Neural-network predictions:

Within ML-r2SCAN+rVV10, SbFe₂Te₂ in bilayer form (remark: this method failed a lab check) is found to have a separation work of 0.37 J/m2.
Ni₃SeI₇ in bilayer form was studied in ML-r2SCAN+rVV10 (remark: this method failed a lab check), where its separation work equals 0.27 J/m2.